Within ML-r2SCAN, Nd5P2O10Cl in #12 (remark: 4f levels left out) is found to have a band gap pressure coefficient of 17 meV/GPa.
K2MgP4O12 in #9 was studied in ML-r2SCAN, where its band gap pressure coefficient equals 81 meV/GPa.
SrSc2Ge2O8 in C2/c was studied in ML-r2SCAN, where its band gap pressure coefficient equals 40 meV/GPa.
Within ML-r2SCAN+rVV10, C20H14ZnN16S2 in #2 is found to have a band gap pressure coefficient of -27 meV/GPa.
Within ML-r2SCAN+rVV10, MgSc2HfTe6 in #12 is found to have a band gap pressure coefficient of -74 meV/GPa.
Tl2CdSnTe4 in I-42m was studied in ML-r2SCAN+rVV10, where its band gap pressure coefficient equals -181 meV/GPa.
Within ML-r2SCAN+rVV10, N10H14 in #10 is found to have a band gap pressure coefficient of 99 meV/GPa.
K2TiF6 in #186 was studied in ML-r2SCAN, where its band gap pressure coefficient equals 3 meV/GPa.